BaTiO3 [R3c], Ti on Ba's site, in the growth that favours it most; ML-r2SCAN with HSE06 band edges (remark: further charges may be stable); midgap formation energy -0.3 eV
YWN3 [C2/c], Nb-on-W substitution; an ML model of the study of a defect (r2SCAN, against HSE06's band edges) (remark: further charges may be stable); ΔH_f of the defect at E_F = E_VBM + E_g/2 in its most favorable growth limit 1.5 eV
NiGaAlS4 [P-1], Ni vacancy, in the growth that favours it most; ML-r2SCAN+rVV10 with HSE06 band edges (remark: further charges may be stable); midgap formation energy 1.0 eV
BaSrGa2Se5 [C2/c], Sr vacancy, in the growth limit that most favours this defect; ML-r2SCAN with HSE06 band edges (remark: further charges may be stable); midgap formation energy 0.8 eV
Cu2Ta3NbO11 [Cc], Cu interstitial, in the growth limit that most favours this defect; ML-r2SCAN with HSE06 band edges (remark: further charges may be stable); midgap formation energy 1.5 eV
Ag2CdCS4 [Pnma], Cd-on-Ag antisite defect, in the growth limit that most favours this defect; ML-r2SCAN with HSE06 band edges (remark: further charges may be stable); midgap formation energy 0.7 eV
ordered AlSb0.5P0.5 [P-4m2], N interstitial; an ML model of the study of a defect (r2SCAN, against HSE06's band edges) (remark: further charges may be stable); ΔH_f of the defect at E_F = E_VBM + E_g/2 in its most favorable growth limit 3.3 eV
Mg2ZnTe3 [Cmc2_1], Li-on-Zn substitution, in the growth limit that most favours this defect; ML-r2SCAN with HSE06 band edges (remark: further charges may be stable); midgap formation energy 0.0 eV
Ba2MgWO6 [Fm-3m], Ni interstitial, in the growth limit that most favours this defect; ML-r2SCAN with HSE06 band edges (remark: further charges may be stable); midgap formation energy 2.1 eV
CeZr11O24 [Cm], Ce on Zr's site, in the growth that favours it most; ML-r2SCAN with HSE06 band edges (remark: further charges may be stable); midgap formation energy 0.4 eV
MgZn2BeTe4 [Pc], Al-on-Te substitution; an ML model of the study of a defect (r2SCAN, against HSE06's band edges, with one trapped carrier's self-interaction removed) (remark: further charges may be stable); ΔH_f of the defect at E_F = E_VBM + E_g/2 in its most favorable growth limit 3.1 eV
BaHf3MgO8 [I4_1/amd], Mg vacancy, in the growth limit that most favours this defect; ML-r2SCAN with HSE06 band edges (remark: further charges may be stable); midgap formation energy 1.0 eV
WSiSe2S2 [P-6m2], W-on-Si antisite defect, in the growth limit that most favours this defect; ML-r2SCAN+rVV10 with HSE06 band edges (remark: further charges may be stable); midgap formation energy 2.3 eV
Y2BeO4 [Pnma], interstitial H; an ML model of the study of a defect (r2SCAN, against HSE06's band edges, with one trapped carrier's self-interaction removed) (remark: further charges may be stable); ΔH_f of the defect at E_F = E_VBM + E_g/2 in its most favorable growth limit 0.9 eV
Ca7Mg(O2)8 [P1], Sc-on-Ca substitution, in the growth limit that most favours this defect; ML-r2SCAN with HSE06 band edges (remark: further charges may be stable); midgap formation energy 0.8 eV
ordered GaAs0.5P0.5 [I-42d], Mg-on-Ga substitution, in the growth limit that most favours this defect; ML-r2SCAN+rVV10 with HSE06 band edges (remark: further charges may be stable); midgap formation energy 0.3 eV